Surrogate-model predictions

crystal; symmetry; system; method; result
diamond cubic silicon; Fd-3m, No. 227; Cl–Ge defect pair (Cl_{i}–Ge_{Si}); ML-predicted HSE06; association energy (positive if bound) for Ge_{Si}× + Cl_{i}× → (Ge_{Si}–Cl_{i})× -0.05 eV
w-aluminum nitride; -; Cr–Y defect pair (Cr_{i}–Y_{Al}); ML-HSE06; association energy (positive if bound) for neutral pair from neutral constituents 0.49 eV